rhombohedral Sc₂CCl₂ (R-3m), (0001) facet by ML-r²SCAN+rVV10 -> VBM depth below vacuum 6.13 eV
trigonal Ta₂Ir (P-3m1) by ML-DFT-r2SCAN (remark: without LO-TO splitting) -> highest optical phonon frequency at Γ 199 1/cm
PdSn₄/Si(111) metal-semiconductor junction by ML-r²SCAN with HSE06 band edges (remark: this method failed a lab check) -> n-type SBH 0.68 eV
tetragonal LiCdZnInTe₄ (I-4), antisite Te on the In sublattice, at the chemical potential limit most favorable to the defect by ML-r²SCAN with HSE06 band edges (remark: further charges may be stable) -> formation energy ΔEf with the Fermi level at the center of the bandgap 1.54 eV
orthorhombic DyFeGe₂ (Cmcm), (111) facet by ML-DFT-r2SCAN -> workfunction 4.10 eV
trigonal SmSc₂Sb₃ (P-3m1) by ML-DFT-HSE06 (remark: 4f levels left out) -> estimated band gap 0.00 eV
monoclinic Nb₂Mo₂Pd₄W₃Au₆ (P2₁/m) by ML-DFT-r2SCAN -> average linear thermal expansion coefficient at room temperature 10.0 ppm/K
interface of β-Al₀.₂₅In₀.₂₅Ga₁.₅O₃ with β-Al₀.₅Ga₁.₅O₃, (010) orientation, at the in-plane lattice constant of β-Al₁.₂₅Ga₀.₇₅O₃ by an ML model of a dielectric-dependent hybrid+SOC (remark: this method failed a lab check) -> conduction band offset (second layer relative to the first layer) 0.59 eV
hexagonal Na₃B₄C₄ (P-6m2) by ML-DFT-r2SCAN -> E_f -0.12 eV atom⁻¹
triclinic CaMg₅V₂O₂N₆ (P1) by ML-DFT-PBEsol -> estimated band gap 1.78 eV
Rh₃Ag gate on a-HfSiO₄ by ML-DFT-r2SCAN (remark: a learned potential made the glass; this method failed a lab check) -> effective work function 4.53 eV
Sc3Ge2Ga4 (C2/m) by ML-DFT-r2SCAN -> estimated band gap 0.00 eV
amorphous tantalum hafnium strontium titanium oxide (Ta₀.₇Hf₀.₁₁Sr₀.₁Ti₀.₀₉O₂.₂₅) by ML-r²SCAN with HSE06's shift (remark: a learned potential made the glass; this method failed a lab check) -> estimated Tauc bandgap Eg 4.57 eV
Ga₃Ir gate on a-ZrO₂ by ML-DFT-r2SCAN (remark: a learned potential made the glass) -> work per unit area to separate the interface without relaxation 0.99 J m-2
BaIn gate on a-HfO₂ by ML-DFT-r2SCAN (remark: a learned potential made the glass; this method failed a lab check) -> effective work function 3.26 eV
monoclinic Ca₈La₇Cr₈Sn₈GeO₄₈ (C2/m) by ML-r²SCAN+U -> B0 180 GPa